Y3Hf4N8 in P-62m by ML-r²SCAN -> ħω_p 2.6 eV
rhombohedral Ba2Pd6SiAs in R-3m by ML-r²SCAN -> ħω_p 2.8 eV
La6FeSiSn8Ir8 in C2 by ML-r²SCAN -> ħω_p 1.8 eV
Mg4RhAg3 in P4/mmm by ML-r²SCAN+rVV10 -> ħω_p 6.4 eV
Zr6Ga3Ag5SnIr in Cmce by ML-r²SCAN -> ħω_p 2.3 eV
RhCuIr in Cmcm by ML-r²SCAN -> ħω_p 5.5 eV
cubic Sc3GaBr3 in Pm-3m by ML-r²SCAN+rVV10 -> ħω_p 2.8 eV
VAg2Au8 in P-1 by ML-r²SCAN -> ħω_p 3.4 eV
orthorhombic MgCoSi3 in Cmmm by ML-r²SCAN -> ħω_p 4.5 eV
cubic NiIrZnGa in F-43m by ML-r²SCAN -> ħω_p 5.8 eV
tetragonal Ga5Al2 in P4/mbm by ML-r²SCAN -> ħω_p 9.1 eV
trigonal Mg5Ir6Si in P31c by ML-r²SCAN -> ħω_p 6.2 eV
tetragonal Y2ZrRh in I4/mmm by ML-r²SCAN -> ħω_p 3.1 eV
orthorhombic DyLuCr2B8 in Imm2 by ML-r²SCAN -> ħω_p 1.6 eV
NbMg2GaGe in Pm by ML-r²SCAN -> ħω_p 3.3 eV
La3Ga2Ni3AsPt5 in Cmcm by ML-r²SCAN -> ħω_p 2.7 eV
tetragonal HfInGa2 in I4/mmm by ML-r²SCAN -> ħω_p 5.2 eV
trigonal MgPd2CuGa2 in P-3m1 by ML-r²SCAN -> ħω_p 7.4 eV
orthorhombic Zn3MnAu in P21212 by ML-r²SCAN -> ħω_p 3.8 eV
tetragonal Ti3Re2Au in P4/mmm by ML-r²SCAN -> ħω_p 4.4 eV
Ca3MgFe4SbAs3Ru in P-4m2 by ML-r²SCAN -> ħω_p 1.5 eV
tetragonal In3SiAg3Bi8Au in P4/mmm by ML-r²SCAN -> ħω_p 5.4 eV
triclinic Sr6Nb4O15 in P-1 by ML-r²SCAN -> ħω_p 2.0 eV
orthorhombic Mg3PtAg in Cmcm by ML-r²SCAN -> ħω_p 6.6 eV
SrCa2YZr2Ga12 in C2 by ML-r²SCAN -> ħω_p 3.3 eV
LaCaPd in P21/c by ML-r²SCAN -> ħω_p 2.1 eV
SrCo2Cu4 in I4/mmm by ML-r²SCAN -> ħω_p 3.7 eV
SmSc4Ga5Sn in P4/mmm by ML-r²SCAN -> ħω_p 3.7 eV
tetragonal DyAl2Cr16Ge2 in I4/mmm by ML-r²SCAN -> ħω_p 1.5 eV
Zn3CuSb3Pd2 in P42/mcm by ML-r²SCAN -> ħω_p 5.3 eV
orthorhombic Sr3Ga2Ge3 in Cmcm by ML-r²SCAN -> ħω_p 2.0 eV
RhPd3Si2 in Pmc21 by ML-r²SCAN -> ħω_p 3.3 eV